Neural-network predictions for real and hypothetical materials

| Formula | Space group | System | Functional | Remark | Result |
|---|---|---|---|---|---|
| amorphous Ta57Y32Sr11 oxynitride with 29% N | - | - | an ML model of a learned potential | - | ρ 6.09 g/cm³ |
| aluminum oxide (Al<sub>2</sub>O<sub>3</sub>) | #167 | Mg at the Al position | ML-DD-RSH-CAM | further charges may be stable | (0/−1) CTL above the VBM 2.11 eV |
| PrCd(100)/AgInO<sub>2</sub>(01-12) stack | - | - | ML-r2SCAN+rVV10 with HSE06 band edges | this method failed a lab check; 4f levels left out | n-type Schottky barrier height -0.35 eV |
| ordered In<sub>0.25</sub>Ga<sub>0.75</sub>N | #8 | O at the N position | ML-HSE06 | further charges may be stable | (0/−1) CTL above the VBM 2.53 eV |
| NbRuBe | #51 | - | ML-r2SCAN | - | plasma energy ħω_p 4.26 eV |
| Na<sub>5</sub>TbCr<sub>4</sub>O<sub>16</sub> | #88 | - | ML-HSE06 | 4f levels left out | estimated electronic band gap 3.96 eV |
| BeGa<sub>4</sub>As<sub>4</sub>Se | #160 | Ga antisite on the Be site, in the growth that favours it most | ML-r2SCAN+rVV10 with HSE06 band edges | further charges may be stable | E<sub>form</sub> (E<sub>F</sub> at midgap) 0.29 eV |
| Sr<sub>2</sub>Cu<sub>3</sub>O<sub>2</sub>Se<sub>2</sub> | #139 | - | ML-PBEsol | - | ΔH<sub>f</sub> -1.32 eV per atom |
| RbScCr<sub>2</sub>O<sub>8</sub> | #12 | (001) slab, from the bulk band edges | ML-r2SCAN | - | ionization potential (IP) 5.91 eV |
| junction between InAlAs (25% In) and InAlSb (18.75% In), coherently strained to (001)-oriented InP | - | - | ML-HSE06+SOC | this method failed a lab check | E<sub>v</sub>(In<sub>0.25</sub>Al<sub>0.75</sub>As) - E<sub>v</sub>(In<sub>0.1875</sub>Al<sub>0.8125</sub>Sb) -0.92 eV |
| TaFeGe<sub>4</sub> homobilayer | - | - | ML-r2SCAN+rVV10 | this method failed a lab check | interfacial work of separation 0.406 J/m2 |
| Hf2TiC4 | Fd-3m | - | ML-PBEsol | - | modulus of elasticity in shear 159 GPa |
| CuHgBe<sub>2</sub>GaTe<sub>5</sub> | #5 | - | ML-r2SCAN+rVV10 | - | compression modulus 56 GPa |
| SiSrO<sub>x</sub>N<sub>y</sub> glass (Si:Sr = 81:19, O:N = 68:32) | - | - | an ML model of a learned potential | - | ρ 2.99 g/cm³ |
| Mg<sub>3</sub>Ti<sub>3</sub>In<sub>2</sub> | #38 | - | ML-PBEsol | - | estimated electronic band gap 0.00 eV |
| BaLa<sub>3</sub>GeS<sub>2</sub> | #63 | (021) slab | ML-r2SCAN | - | E<sub>vac</sub> − E<sub>F</sub> 2.34 eV |
| beryllium iodide (BeI<sub>2</sub>) | #217 | (310) slab | ML-r2SCAN | - | surface energy per unit area 0.13 J/m2 |
| ScTh<sub>2</sub>ON<sub>3</sub> | #62 | - | ML-HSE06 | - | estimated electronic band gap 1.94 eV |
| CaSc<sub>3</sub>Mg<sub>2</sub> | #187 | - | ML-r2SCAN+rVV10 | - | compression modulus 40.8 GPa |
| Zr on 6H-SiC(000-1) | - | - | ML-r2SCAN | - | interfacial energy -0.79 J/m2 |
| Ba<sub>5</sub>(AsO<sub>4</sub>)<sub>3</sub>F | #176 | (0001) slab, from the bulk band edges | ML-HSE06 | - | ionization potential (IP) 6.41 eV |
| Cd(10-10)–monolayer PbI<sub>2</sub> interface | - | - | ML-r2SCAN+rVV10 with HSE06 band edges | this method failed a lab check | n-type Schottky barrier height -0.17 eV |
| As<sub>9</sub>Ge<sub>27</sub>Te<sub>64</sub> glass | - | - | an ML model of a learned potential | - | ρ 5.27 g/cm³ |
| Mg8Hg2AlCTe12 | P1 | - | ML-r2SCAN+rVV10 | - | modulus of elasticity in shear 10.9 GPa |
| As<sub>12</sub>Ge<sub>21</sub>S<sub>27</sub>Te<sub>40</sub> glass | - | - | an ML model of a learned potential | - | ρ 4.38 g/cm³ |
| Ba<sub>2</sub>Ta<sub>3</sub>SbO<sub>12</sub> | #1 | - | ML-r2SCAN | - | isotope-pure κ<sub>ph</sub> at room temperature, averaged over directions (BTE, r2SCAN) 2.08 W m⁻¹ K⁻¹ |
| B<sub>0.47</sub>Si<sub>0.41</sub>La<sub>0.12</sub>O<sub>1.705</sub> glass | - | - | ML-r2SCAN | a learned potential made the glass | DC dielectric constant 5.74 |
| Hg3Te2Se | P3m1 | - | ML-HSE06 | - | estimated electronic band gap 0.00 eV |
| TiAl<sub>3</sub>(001) deposited on CuInTe<sub>2</sub>(110), coincidence cell 3 | - | - | ML-r2SCAN+rVV10 | this method failed a lab check | separation work 1.73 J/m2 |
| junction between PbGeO<sub>3</sub> and LaAlO<sub>3</sub>, coherently strained to (001)-oriented SrTiO<sub>3</sub> | - | - | an ML model of a dielectric-dependent hybrid+SOC | this method failed a lab check | E<sub>v</sub>(PbGeO<sub>3</sub>) - E<sub>v</sub>(LaAlO<sub>3</sub>) 0.76 eV |
| LiLa<sub>4</sub>AgO<sub>8</sub> | #65 | H at an interstitial site, in the growth that favours it most | ML-r2SCAN with HSE06 band edges | further charges may be stable | E<sub>form</sub> (E<sub>F</sub> at midgap) 0.33 eV |
| junction between β-(Al<sub>0.625</sub>Ga<sub>0.375</sub>)<sub>2</sub>O<sub>3</sub> and β-Al<sub>1.25</sub>In<sub>0.5</sub>Ga<sub>0.25</sub>O<sub>3</sub>, coherently strained to (−201)-oriented β-Al<sub>0.75</sub>Ga<sub>1.25</sub>O<sub>3</sub> | - | - | an ML model of a dielectric-dependent hybrid+SOC | this method failed a lab check | E<sub>c</sub>(β-Al<sub>1.25</sub>In<sub>0.5</sub>Ga<sub>0.25</sub>O<sub>3</sub>) - E<sub>c</sub>(β-Al<sub>1.25</sub>Ga<sub>0.75</sub>O<sub>3</sub>) -0.54 eV |